Neural-network predictions for real and hypothetical materials.

ML-r2SCAN run on Zn3Cu9Rh20 (Cccm) finished: unscreened plasma energy of free electrons = 3.60 eV